ML-r²SCAN with hybrid band edges gives the a-Y0.7Hf0.3O1.65/Ge interface (remark: a learned potential made the glass; this method failed a lab check) a conduction band offset (Y0.7Hf0.3O1.65 minus Ge) of 2.64 eV. ML-r²SCAN+rVV10 gives the (0001) surface of BaCaBi2H4S7 in R-3m (from the bulk band edges) an ionization potential (IP) of 5.55 eV. ML-r²SCAN+rVV10 with HSE06 band edges gives Al2O3(0001) (R-3c) with a WTe2(001) (Pmn2_1) overlayer (remark: this method failed a lab check) a Schottky barrier height for electrons of 5.42 eV. ML-r²SCAN gives the Y8NTe4S3 (01-15) surface in R-3m a γ_surf of 0.70 J m-2. ML-r²SCAN+rVV10 with HSE06 band edges gives MgAl2C2(10-11) (P-3m1) on LaSeF(10-10) (P6_3/mmc) a valence band discontinuity ΔE_v (positive if higher in MgAl2C2) of 1.63 eV. ML-r²SCAN gives a-Si20.8Mg19.6Sr1.2O50.2N8.2 (remark: a learned potential made the glass) an estimated band gap E_g including band-tail states of 3.53 eV. ML-r²SCAN+rVV10 gives Fe(110)/CoSi(001) (remark: this method failed a lab check) an interfacial cleavage energy of 4.13 J m-2. ML-r²SCAN gives the Mg2Pt4Si3 (131) surface in Cmce an E_vac − E_F of 4.57 eV. ML-r²SCAN predicts that a neutral Nb vacancy in Nb in Im-3m (Nb-rich) has a formation enthalpy of 2.75 eV. an ML model of a learned potential gives a-P26.1Sc4.2La2.3O51.9N15.5 a density (d) of 3.12 g cm⁻³. ML-r²SCAN on a learned potential's paths gives Pt_i migration in Pt7Rh in P4mm (path: the easiest) a diffusion barrier of 0.61 eV. ML-r²SCAN with hybrid band edges predicts that the a-Ga0.6Sc0.4O1.5/Si interface (remark: a learned potential made the glass; this method failed a lab check) has a conduction band offset (Ga0.6Sc0.4O1.5 minus Si) of 0.43 eV.